# ML estimates for real and hypothetical materials

tetragonal AuInSe2 (space group P42/m), substitutional iodine on the selenium site, in the growth that favours it most by ML-r2SCAN+rVV10 with HSE06 band edges (remark: further charges may be stable) => defect formation energy E^f for a mid-gap Fermi level 1.49 eV